Estimated by a model fitted to DFT

Compound  Functional  Remark  Result
copper(111) bonded to diamond-structured carbon(001)  estimated r2SCAN+rVV10  this method failed its lab check  work of separation (WoS) 2.69 J/m^2
face-centered cubic rhodium(111) grown on hexagonal beryllium oxide (0001)B  estimated r2SCAN+rVV10  this method failed a lab check: work of separation  work of interfacial separation 1.4 J/m^2
orthorhombic barium chloride (100) grown on B1 cadmium oxide (100)  estimated r2SCAN+rVV10  -  work of interfacial separation 0.44 J/m^2
Pm-3m SrMg(110) on Pm-3m HoTl(110)  estimated r2SCAN+rVV10  -  work of interfacial separation 1.46 J/m^2
hexagonal molybdenum ditelluride (0001) grown on tetragonal CuBSe₂(101)  estimated r2SCAN+rVV10  -  work of interfacial separation 0.42 J/m^2
Cu3Au-type VIr₃(100) grown on orthorhombic silicon disulfide (010)  estimated r2SCAN+rVV10  this method failed a lab check: work of separation  work of interfacial separation 2.77 J/m^2
AgMg(110) bonded to yttrium monosilicide (010)  estimated r2SCAN+rVV10  this method has passed no lab check, and failed one on pairs that react  work of separation (WoS) 1.54 J/m^2
monoclinic Pt₃Si(110) grown on rhombohedral MgB₉N(0001)  estimated r2SCAN+rVV10  this method failed a lab check: work of separation  work of interfacial separation 3.98 J/m^2
CrB-type tantalum monoboride (010) grown on hexagonal Mo₂GaC(101̄0)  estimated r2SCAN+rVV10  -  work of interfacial separation 4.95 J/m^2
Pm-3m YbIn(100) on Fd-3m LaRu2(100)  estimated r2SCAN+rVV10  -  work of interfacial separation 3.05 J/m^2
β-Co(100) grown on tetragonal niobium arsenide (001)  estimated r2SCAN+rVV10  -  work of interfacial separation 4.69 J/m^2
P4/mmm CuAu(001) on Pnma Co2Si(001)  estimated r2SCAN+rVV10  -  work of interfacial separation 3.44 J/m^2
rhombohedral Pt₃Te₄(0001) grown on orthorhombic Ir₂Si(001)  estimated r2SCAN+rVV10  -  work of interfacial separation 1.5 J/m^2
orthorhombic Pd₇Se₄(100) grown on B2 HoHg(110)  estimated r2SCAN+rVV10  -  work of interfacial separation 2.89 J/m^2
Pu2C3-type yttrium sesquicarbide (110) grown on orthorhombic inverse perovskite Sr₃SiO(100)  estimated r2SCAN+rVV10  this method failed a lab check: work of separation  work of interfacial separation 1.59 J/m^2
cubic titanium nitride (100) grown on α-V₃S(110)  estimated r2SCAN+rVV10  -  work of interfacial separation 2.18 J/m^2
tetragonal Ba₂HfS₄(001) grown on α-CaF₂(110)  estimated r2SCAN+rVV10  -  work of interfacial separation 0.47 J/m^2
P4/mbm YB4(001) on I41/a CaZnF4(001)  estimated r2SCAN+rVV10  this method failed a lab check: work of separation  work of interfacial separation 1.96 J/m^2
R-3m PtCoO2(0001) on P-6m2 WC(10-10)  estimated r2SCAN+rVV10  -  work of interfacial separation 5.77 J/m^2
fcc copper(100) grown on MgCu2-type NdPt₂(110)  estimated r2SCAN+rVV10  -  work of interfacial separation 2.93 J/m^2
cubic ZrMo₂(111) grown on cubic perovskite strontium manganite (111)  estimated r2SCAN+rVV10  this method failed a lab check: work of separation  work of interfacial separation 4.55 J/m^2
hexagonal tungsten mononitride (101̄2) grown on face-centered cubic platinum(110)  estimated r2SCAN+rVV10  -  work of interfacial separation 5.75 J/m^2
Cmcm HfTe5(010) on Pm-3m SmRh(100)  estimated r2SCAN+rVV10  -  work of interfacial separation 2.05 J/m^2
indium monoselenide (0001) [P6₃/mmc] grown on trigonal lanthanum oxyselenide (0001)  estimated r2SCAN+rVV10  -  work of interfacial separation 0.43 J/m^2
hexagonal Ti₃Se₄(101̄0) grown on 3C-Ag(111)  estimated r2SCAN+rVV10  -  work of interfacial separation 1.15 J/m^2
WC-type zirconium monotelluride (101̄0) grown on hexagonal magnesium(0001)  estimated r2SCAN+rVV10  -  work of interfacial separation 0.63 J/m^2
α-Tl(101̄1) grown on tetragonal VNi₃(101)  estimated r2SCAN+rVV10  -  work of interfacial separation 2.65 J/m^2
trigonal platinum diselenide (0001) grown on CsCl-type TiRe(100)  estimated r2SCAN+rVV10  -  work of interfacial separation 2.78 J/m^2
Sr(001) on MgWO4(−111) (wolframite structure)  estimated r2SCAN+rVV10  this method failed a lab check: a work of adhesion's change between two substrates  work of separation (WoS) 1.45 J/m^2
cubic MgAu(111) grown on body-centered cubic sodium(110)  estimated r2SCAN+rVV10  -  work of interfacial separation 1.34 J/m^2
monoclinic tantalum diarsenide (101̄) grown on cubic beryllium sulfide (111)B  estimated r2SCAN+rVV10  this method failed a lab check: work of separation  work of interfacial separation 0.64 J/m^2
cubic barium selenide (100) grown on B1 lutetium nitride (100)  estimated r2SCAN+rVV10  -  work of interfacial separation 0.54 J/m^2